compound  space group  functional  estimated electronic band gap [eV]
BeZn2I6  Cmcm  ML-DFT-HSE06  3.92
AgCu2AsTe4  P-4m2  ML-DFT-HSE06  0.00
KFrSn2Br6  R3  ML-DFT-HSE06  2.25
Tl2TeN2Cl4  R3m  ML-DFT-HSE06  3.04